Formula & Symmetry & Case & Method & Remark & Result \\
\hline
KSc3BeAgAs3S2 & R3 & Ag migration by the interstitial mechanism, charge: 1, path: the easiest & ML-HSE06 on a learned potential's paths & - & migration barrier 0.30 eV \\
Cr1 Ni8 & I4/mmm & (110) slab & ML-DFT (r2SCAN) & - & surface energy 2.46 J/m2 \\
Al1 Cd1 Sb1 Se1 & Pca2$_{1}$ & - & ML-r2SCAN+rVV10 & - & predicted band gap 1.45 eV \\
K2VBr4Cl2 & C2/m & - & ML-r2SCAN+U+rVV10 & - & mean electron effective mass 3.3 m_e \\
Ca2 Ge1 Mn2 Si2 & C2/m & - & ML-DFT (r2SCAN) & - & plasma frequency 1.55 eV \\
amorphous Zr$_{19.9}$Hf$_{11.1}$Al$_{2.7}$O$_{66.2}$ & - & - & ML-r2SCAN+rVV10 & a learned potential made the glass & density 6.71 g/cm³ \\
amorphous Mg53Al37Si10 oxide & - & - & ML-DFT (r2SCAN) & a learned potential made the glass & predicted gap with tail states 3.76 eV \\
K$_{0.5}$Ag$_{0.5}$Nb$_{0.75}$Sb$_{0.25}$O$_{3}$–strontium titanate heterointerface on LaIn$_{0.5}$Lu$_{0.5}$O$_{3}$(001) & - & - & an ML model of a dielectric-dependent hybrid + spin-orbit coupling & this method failed a lab check & hole barrier from the first layer into the second -0.18 eV \\
amorphous Si$_{29.3}$Ta$_{6.9}$O$_{40.2}$N$_{23.6}$ & - & - & ML-DFT (r2SCAN) & a learned potential made the glass & formation energy -2.11 eV/atom \\
Sr$_{0.5}$Ca$_{0.5}$Zr$_{0.25}$Ti$_{0.75}$O$_{3}$–strontium zirconate heterointerface on Y$_{0.5}$Bi$_{0.5}$LuO$_{3}$(001) & - & - & an ML model of a dielectric-dependent hybrid + spin-orbit coupling & this method failed a lab check & electron barrier from the first layer into the second 1.66 eV \\
amorphous Hf$_{22.3}$Y$_{12}$Si$_{1.1}$O$_{64.7}$ & - & - & ML-r2SCAN+rVV10 & a learned potential made the glass & Young's modulus 135 GPa \\
Ir5 Mo1 & Cmmm & (131) slab & ML-DFT (r2SCAN) & - & surface energy 2.65 J/m2 \\